# A fitted model's guesses for possibly hypothetical materials (not simulated directly)

ML-DFT (r2SCAN) run on Ti6WIn2 (#189) finished: density = 7.13 g/cm³
ML-DFT (r2SCAN) run on Sr2LaOs6 (#160) finished: density = 13.4 g/cm³
ML-r2SCAN+rVV10 run on Ho2Cr2Si2C (I4/mmm) finished: density = 7.40 g/cm³
ML-DFT (r2SCAN) run on Cr5Ni7Se2 (#139) finished: density = 7.28 g/cm³
ML-r2SCAN+rVV10 run on HfNi2As2 (#164) finished: density = 9.6 g/cm³
ML-r2SCAN+rVV10 run on RbKCeBr6 (#163) finished: density = 3.38 g/cm³
ML-r2SCAN+rVV10 run on ThMg2Sn3Bi4 (Fm-3m) finished: density = 8.28 g/cm³
ML-r2SCAN+rVV10 run on Ba2SrSnSe4 (P2/m) finished: density = 5.14 g/cm³